Surrogate-model predictions

Formula; Space group; Case; Functional; Result
MgO; Fm-3m; complex of substitutional I on the O sublattice and a Ti_Mg substitution; ML-estimated HSE06; binding energy for all-neutral constituents 1.02 eV
monoclinic ZrO2; P21/c; P_Zr-Si_O complex; ML-estimated HSE06; neutral-state association energy 3.69 eV